# Surrogate-model predictions for possibly hypothetical materials

[ML-r2SCAN] Rh4In7Y3 (C2/m, #12): Im ε_inter at ħω = 1.25 eV = 30.8
[ML-r²SCAN+rVV10] Y16MgCdBr8 (P63mc): Im ε_inter at ħω = 1.25 eV = 20.5
[ML-r2SCAN] ZnGaAg2 (P4/mmm, #123): Im ε_inter at ħω = 1.25 eV = 30.6
[ML-r2SCAN] TaZnPtSr (P4mm): Im ε_inter at ħω = 1.25 eV = 22.6
[ML-r2SCAN] AlY3Sr4N4 (P-31m, #162): Im ε_inter at ħω = 1.25 eV = 8.3
[ML-r2SCAN] Al3Ag5 (Fmm2, #42): Im ε_inter at ħω = 1.25 eV = 29.4
[ML-r2SCAN] Sn3NiNbTa3S12 (P-3c1, #165): Im ε_inter at ħω = 1.25 eV = 8.8
[ML-r²SCAN+rVV10] BiCuCr (Pmma, #51): Im ε_inter at ħω = 1.25 eV = 25.5
[ML-r2SCAN] SnPtSi2 (R-3m): Im ε_inter at ħω = 1.25 eV = 24.1
[ML-r²SCAN+U] IrMnTm2O8 (Cmmm, #65): Im ε_inter at ħω = 1.25 eV = 3.49
[ML-r2SCAN] ZnCuIrFe (I-4m2, #119): Im ε_inter at ħω = 1.25 eV = 28.0
[ML-r2SCAN] Sc6SbAs2P3 (C2/m, #12): Im ε_inter at ħω = 1.25 eV = 14.2
[ML-r2SCAN] Ga5Sc4Y7CN3 (Imm2, #44): Im ε_inter at ħω = 1.25 eV = 19.2
[ML-r2SCAN] NbGa2Pd4La (Amm2, #38): Im ε_inter at ħω = 1.25 eV = 27.0
[ML-r2SCAN] GaCrW (P3m1, #156): Im ε_inter at ħω = 1.25 eV = 28.6
[ML-r2SCAN] MgMoNbTi (P4/mmm, #123): Im ε_inter at ħω = 1.25 eV = 36.2